Surrogate-model predictions for real and hypothetical materials (not first-principles results)

ML-r2SCAN shifted to the HSE06 gap predicts that F1 O1 Sb1 (space group Pc, No. 7) has an Abbe number of 25.2.
ML-r2SCAN+rVV10 shifted to the HSE06 gap predicts that Au1 Cl6 H1 Na2 (space group I4/mmm, No. 139) has an Abbe number of 10.6.
ML-r2SCAN+rVV10 shifted to the HSE06 gap gives Te12H21NO3S (space group P21) an Abbe number of 5.57.
ML-r2SCAN shifted to the HSE06 gap gives K4LaIn3Mo4Pb3O23 (space group R3) an Abbe number of 22.7.
ML-r2SCAN+rVV10 shifted to the HSE06 gap gives C10H14Cl4 (space group P21, No. 4) an Abbe number of 50.0.
ML-r2SCAN shifted to the HSE06 gap predicts that Al2 Be1 O9 Ta2 (space group R-3c, No. 167) has an Abbe number of 38.2.
ML-r2SCAN+rVV10 shifted to the HSE06 gap gives C14H12SrO7 (space group Ima2) an Abbe number of 22.2.
ML-r2SCAN shifted to the HSE06 gap gives In3P5O12 (space group I-43m) an Abbe number of 24.2.
ML-r2SCAN+rVV10 shifted to the HSE06 gap gives Ba4 Cl16 Cs4 Li3 Rb1 (space group P21/m, No. 11) an Abbe number of 48.2.
ML-r2SCAN shifted to the HSE06 gap gives Cs2YbF5 (space group P-43m) an Abbe number of 130.
ML-r2SCAN+rVV10 shifted to the HSE06 gap gives Ca1 Cl8 K6 (space group Fm-3m, No. 225) an Abbe number of 50.5.
ML-r2SCAN+U+rVV10 shifted to the HSE06 gap predicts that CuFeSc2O5 (space group P63/mmc) has an Abbe number of 8.9.